Zr$_5$Si$_3$ on an AlGaN$_2$(0001) substrate | ML-r2SCAN with HSE06 band edges (remark: this method failed a lab check) | electron barrier height 0.7 eV
a-Si$_{0.6}$Zr$_{0.4}$O$_{1.71}$N$_{0.19}$ in contact with GaN | ML-r2SCAN with hybrid band edges (remark: a learned potential made the glass; this method failed a lab check) | conduction band discontinuity (barrier for electrons) 2.6 eV